Predictions of a model fitted to DFT for real and hypothetical materials (not first-principles results).

SrCuBr2Cl (Imm2, no. 44); ML-r²SCAN+rVV10 shifted to the HSE06 gap; refractive index at 589 nm (along c): 1.88
NpNa4Se5 (I4/m, no. 87); ML-r²SCAN+rVV10 shifted to the HSE06 gap; refractive index at 589 nm (along c): 2.55
SnGa2CdO6 (R3, no. 146); ML-r²SCAN shifted to the HSE06 gap; refractive index at 589 nm (along c): 2.01
PaBr4F (I4/m, no. 87); ML-r²SCAN shifted to the HSE06 gap+SOC; refractive index at 589 nm (along c): 2.02
CrPSe4 (C2/m, no. 12); ML-r²SCAN+rVV10 shifted to the HSE06 gap; refractive index at 589 nm (along c): 3.13
La3BiO4I4 (Pmm2); ML-r²SCAN shifted to the HSE06 gap+SOC; refractive index at 589 nm (along c): 2.32
Hf10Ga5Sn2Bi3Pt10 (P21); ML-r²SCAN shifted to the HSE06 gap+SOC; refractive index at 589 nm (along c): 4.92
Bi2LuO4Br (P4/mmm, no. 123); ML-r²SCAN+rVV10 shifted to the HSE06 gap; refractive index at 589 nm (along c): 2.32
AcKS2 (P6_3/mmc, no. 194); ML-r²SCAN+rVV10 shifted to the HSE06 gap; refractive index at 589 nm (along c): 2.10
Si10H10AlCl5N2 (Ibam, no. 72); ML-r²SCAN+rVV10 shifted to the HSE06 gap; refractive index at 589 nm (along c): 2.10
HgS (Pmmn); ML-r²SCAN+rVV10 shifted to the HSE06 gap; refractive index at 589 nm (along c): 2.99
YO4Br (Pcca, no. 54); ML-r²SCAN+rVV10 shifted to the HSE06 gap; refractive index at 589 nm (along c): 1.90
CuCd30ZnO32 (P4/mmm); ML-r²SCAN shifted to the HSE06 gap; refractive index at 589 nm (along c): 2.23
PbCs2Cl4 (I-42d, no. 122); ML-r²SCAN shifted to the HSE06 gap+SOC; refractive index at 589 nm (along c): 1.87
InGd3O6 (Cmc2_1, no. 36); ML-r²SCAN+U shifted to the HSE06 gap; refractive index at 589 nm (along c): 2.07
SnHgLi2Te4 (I-42m, no. 121); ML-r²SCAN+rVV10 shifted to the HSE06 gap; refractive index at 589 nm (along c): 3.51